Surrogate-model predictions

θ-Al2O3, 1NN complex of Cl substituting for O with substitutional Cd on the Al site | surrogate HSE06 | binding energy in the neutral charge state 6.53 eV